Estimates for ideal, clean interfaces

orthorhombic calcium chloride (100) with an orthorhombic InGaN2(010) [wurtzite (10-10)] overlayer by estimated r2SCAN+rVV10 => work of separation (WoS) 0.59 J m⁻²
orthorhombic Ca3VN3(010) with a cubic yttrium dihydride (111) overlayer by estimated r2SCAN+rVV10 (remark: this method failed a lab check: work of separation) => work of separation (WoS) 0.92 J m⁻²
rhombohedral bismuth selenide (0001) with a cubic lithium selenide (110) overlayer by estimated r2SCAN+rVV10 => work of separation (WoS) 0.24 J m⁻²
P63mc CdS(0001)A on P63/mmc MoS2(0001) by estimated r2SCAN+rVV10 => work of separation (WoS) 0.28 J m⁻²
hexagonal cadmium(0001) with a cubic LaNi2(100) overlayer by estimated r2SCAN+rVV10 => work of separation (WoS) 1.9 J m⁻²
rhombohedral ferric oxide (0001) with a cubic YPt3(111) overlayer by estimated r2SCAN+rVV10 (remark: this method failed a lab check: work of separation) => work of separation (WoS) 2.42 J m⁻²
tetragonal zirconia-type hafnium oxide (001)/Pt3Sn(111) interface by estimated r2SCAN+rVV10 (remark: this method failed a lab check: a work of adhesion's change between two substrates) => interfacial cleavage energy 0.93 J m⁻²
P63/mmc NbSe2(0001) on I4/m Nb5Se4(110) by estimated r2SCAN+rVV10 => work of separation (WoS) 0.82 J m⁻²
orthorhombic CsS(011) with a cubic magnesium germanide (110) overlayer by estimated r2SCAN+rVV10 => work of separation (WoS) 0.37 J m⁻²
monoclinic zirconium trisulfide (001) with a cubic bismuth orthosilicate (110) overlayer by estimated r2SCAN+rVV10 => work of separation (WoS) 0.23 J m⁻²
rhombohedral PdCoO2(0001) with an A15 Nb3Te(100) overlayer by estimated r2SCAN+rVV10 => work of separation (WoS) 4.8 J m⁻²
tetragonal Cs2HgO2(101) with a gallium selenide (0001) (P63/mmc) overlayer by estimated r2SCAN+rVV10 => work of separation (WoS) 0.16 J m⁻²
cubic zirconium oxysulfide (100) with a tetragonal Rb2HgO2(001) overlayer by estimated r2SCAN+rVV10 => work of separation (WoS) 1.24 J m⁻²
anti-ThCr2Si2-type La2BiO2(103) with a B2 HoRh(100) overlayer by estimated r2SCAN+rVV10 => work of separation (WoS) 2.25 J m⁻²
rhombohedral germanium telluride (11-20) with an orthorhombic ScAlN2(110) [wurtzite (10-10)] overlayer by estimated r2SCAN+rVV10 => work of separation (WoS) 1.06 J m⁻²
tetragonal tantalum arsenide (001) with an orthorhombic Nb3B4(001) overlayer by estimated r2SCAN+rVV10 => work of separation (WoS) 4.27 J m⁻²
CsCl-type thallium chloride (110) with a cubic TiIr3(110) overlayer by estimated r2SCAN+rVV10 (remark: this method failed a lab check: work of separation) => work of separation (WoS) 1.69 J m⁻²
cubic zinc sulfide (110) with a cubic silver chloride (100) overlayer by estimated r2SCAN+rVV10 => work of separation (WoS) 0.47 J m⁻²
Pm-3m CuAu3(110) on Pm-3m YB6(110) by estimated r2SCAN+rVV10 => work of separation (WoS) 2.86 J m⁻²
cubic lanthanum oxide (110) with a tetragonal V3B2(201) overlayer by estimated r2SCAN+rVV10 (remark: this method failed a lab check: work of separation) => work of separation (WoS) 1.85 J m⁻²
orthorhombic ruthenium diantimonide (110) with a cubic cobalt aluminide (110) overlayer by estimated r2SCAN+rVV10 (remark: this method failed a lab check: work of separation) => work of separation (WoS) 1.8 J m⁻²
Pm-3m YZn(110) on R-3m BaGeF6(01-12) by estimated r2SCAN+rVV10 (remark: this method failed a lab check: work of separation) => work of separation (WoS) 1.29 J m⁻²
orthorhombic SrCaGe(100) with an orthorhombic disilicon dinitride oxide (010) overlayer by estimated r2SCAN+rVV10 => work of separation (WoS) 2.41 J m⁻²
hexagonal beryllium oxide (11-20) with a D0a TaNi3(010) overlayer by estimated r2SCAN+rVV10 (remark: this method failed a lab check: work of separation) => work of separation (WoS) 2.23 J m⁻²